A fitted model's guesses for real and hypothetical materials (not simulated directly).

Ba3Al2HfO8 (P-3m1) | ML-DFT (r2SCAN) | hole effective mass: 4.6 m_0